# Predictions of a model fitted to DFT for known or invented materials (not calculations)

With ML-r2SCAN+rVV10, we obtain for amorphous Te38Se32Al30 (remark: a learned potential made the glass) a mass density (ρ) of 4.54 g/cm3.